crystal, space group, case, method, remark, result
La0.62Bi0.38O1.5 glass, -, -, ML-r²SCAN with HSE06's shift, a learned potential made the glass; this method failed a lab check, predicted Tauc optical gap 3.36 eV
VTi2O6, No. 2, -, ML-r²SCAN+U, -, predicted E_gap 1.05 eV
La10Y5Sn6Pd2Au, No. 140, -, ML-r2SCAN, -, bulk modulus 54 GPa
PrIrTe, F-43m, (110) surface, ML-r2SCAN, -, electron work function 3.19 eV
CdTe(001) with a FeNi3 overlayer, -, -, ML-r2SCAN, -, interface energy E_int 1.62 J/m²
Fe2(SO3)3, No. 176, "(10-10) slab, from the bulk band edges", ML-HSE06, -, E_vac − E_VBM 8.21 eV
CuSb, No. 11, -, ML-r2SCAN, without LO-TO splitting, highest-frequency Γ mode without LO–TO splitting 191 1/cm
LaSeCl, No. 129, -, ML-r²SCAN and r²SCAN+rVV10, -, static k value 15.2